Properties predicted by machine learning for possibly hypothetical materials (not simulated directly):

We ran ML-DFT-r2SCAN on melt-quenched amorphous silicon magnesium oxynitride (Si0.7Mg0.3O1.434N0.177) (remark: a learned potential made the glass) and found that its static dielectric constant is 6.2.
We ran an ML model of a dielectric-dependent hybrid+SOC on the interface of PbSnO3 with CaZrO3 on LaScO3(001) (remark: this method failed a lab check) and found that its electron barrier from the first layer into the second is 2.1 eV.
When Y6WO12 in R-3 is calculated with ML-HSE06 with spin-orbit coupling where it matters, over all directions, the mean electron effective mass is 6 electron masses.
We ran ML-DFT-r2SCAN on Pr6Cu6Te9Se2S in P6_3 and found that its shear modulus is 30 GPa.
We ran ML-DFT-r2SCAN on amorphous Si97Sr3 oxynitride with 31% N (remark: a learned potential made the glass) and found that its formation energy is -2.2 eV/atom.
We ran ML-DFT-r2SCAN on melt-quenched amorphous Se0.88Ge0.06As0.06 (remark: a learned potential made the glass) and found that its static dielectric constant is 8.
When the ZrSiS/ML WS2 junction is calculated with ML-r²SCAN+rVV10, the unrelaxed work of separation is 0.3 J/m².
We ran ML-r²SCAN0 on Sr2Hg(BO3)2 in P3_221 (remark: without LO-TO splitting) and found that its highest zone-center phonon frequency is 1356 cm⁻¹.
We ran ML-DFT-r2SCAN on RuOs on top of a-HfO2 (remark: a learned potential made the glass) and found that its unrelaxed work of separation is 2.2 J/m².
When La4Mg12Sb9As3 in R-3 is calculated with ML-r²SCAN+rVV10, the mean electron effective mass is 0.7 electron masses.
We ran ML-DFT-r2SCAN on the interchange of one Al atom and one Cr atom in AlCr4Sb2Pd3S10 in F-43m (charge: 0) and found that its energy to exchange two nearby atoms is 0.7 eV.
We ran ML-r²SCAN+rVV10 on Nb(110) on BaO(110) (rock salt structure) (remark: this method failed a lab check) and found that its work of separation is 1.7 J/m².
We ran ML-r²SCAN+rVV10 with HSE06 band edges on the SrTiO3 (100) [Pm-3m]/AlN (11-20) [P6_3mc] heterojunction and found that its valence offset (film less substrate) is -0.9 eV.
When HgC6 in P6/mmm is calculated with ML-DFT-r2SCAN, the shear modulus is 77 GPa.
When SrY2Se4 in P2/m is calculated with ML-DFT-HSE06, the predicted band gap is 2.1 eV.
We ran ML-DFT-HSE06 on melt-quenched amorphous Ta0.73Y0.27O2.23 (remark: a learned potential made the glass) and found that its predicted gap with tail states is 4.7 eV.